Estimated by a model fitted to DFT

Within estimated DFT-HSE06, Au migration by the interstitial mechanism in LaAlO3 (R-3c) (rhombohedral, charge -1) is found to have a migration barrier of 1.16 eV. Within estimated DFT-HSE06, the Li-Ge pair (Li_Zn–Ge_Zn) in cubic ZnSe (remark: shallow levels aren't counted) is found to have a (+/-) level relative to the valence band maximum of 1.78 eV. Within surrogate DFT-HSE06, Ge migration by the interstitial mechanism in Cu2O (Pn-3m) (cuprite, charge 0) is found to have a migration barrier of 0.59 eV. The Te-La pair (Te_O–La_Zr) in m-ZrO2 was studied in ML-predicted DFT-HSE06, where its binding energy of the complex for (La_Zr-Te_O)^6+ from La_Zr^0 + Te_O^6+ (positive = bound) equals 1.03 eV. Within ML-DFT-HSE06, the O-Ga pair (O_i–Ga_Al) in wurtzite AlN (P6_3mc) is found to have a binding energy of the complex for (Ga_Al-O_i)^+ from Ga_Al^0 + O_i^+ (positive = bound) of 0 eV. Within ML-estimated DFT-HSE06, the O-N pair (O_Si–N_C) in 3C-SiC (F-43m) is found to have a binding energy of the complex for n-type limit, EF = Ec (positive = bound) of 1.28 eV. Within surrogate DFT-HSE06, Se on O's site next to Zn on Al's site in α-Al2O3 (R-3c) is found to have a binding energy of the complex for (Se_O-Zn_Al)^0 from Se_O^+ + Zn_Al^- (positive = bound) of 1.07 eV. Within ML-DFT-HSE06, the P-B pair (P_Be–B_Be) in alpha-BeO is found to have a binding energy of the complex for (B_Be-P_Be)^4- from B_Be^- + P_Be^3- (positive = bound) of 0.65 eV. Vacancy-mediated Cd diffusion on the Sn sublattice in SnO2 (P4_2/mnm) (rutile, net charge -6) was studied in estimated DFT-r2SCAN, where its migration barrier equals 2.22 eV. Within ML-estimated DFT-r2SCAN, vacancy-mediated B diffusion on the Ni sublattice in Ni (Fm-3m) (fcc) is found to have a migration barrier of 1.12 eV. Within estimated DFT-r2SCAN, Sb_i diffusion in WS2 (P6_3/mmc) (bulk 2H, triply positive) is found to have a migration barrier of 1.55 eV. Within ML-estimated DFT-HSE06, the Lu-Ag pair (Lu_Hf–Ag_Hf) in m-HfO2 is found to have a binding energy of the complex for (Ag_Hf-Lu_Hf)^- from Ag_Hf^0 + Lu_Hf^- (positive = bound) of 0.49 eV. The vacancy-Si pair (Va_N–Si_Ga) in wurtzite GaN (P6_3mc) was studied in ML-estimated DFT-HSE06 (remark: shallow levels aren't counted), where its (+/0) level relative to the valence band maximum equals 2.63 eV. Within ML-DFT-HSE06, the Na-Mg pair (Na_i–Mg_In) in cubic In2O3 (remark: shallow levels aren't counted) is found to have a (+/0) level relative to the valence band maximum of 0.37 eV. The Mn-Be pair (Mn_Ga–Be_Ga) in cubic GaAs was studied in ML-estimated DFT-HSE06, where its binding energy of the complex for (Be_Ga-Mn_Ga)^2- from Be_Ga^- + Mn_Ga^- (positive = bound) equals -0.27 eV. Within ML-predicted DFT-HSE06, the Se-Ga pair (Se_Ge–Ga_Ge) in alpha-Ge is found to have a binding energy of the complex for neutral pair from neutral constituents (positive = bound) of 1.69 eV.